At the ML-r2SCAN+rVV10 level, triclinic Mg3SiTeS4 (P-1) shows an electron band mass of 0.5 m0.
At the ML-HSE06 hybrid DFT level, monoclinic Cu2Pb2Tl2GeSiO8 (P21) shows an estimated VBM–CBM gap of 2.9 eV.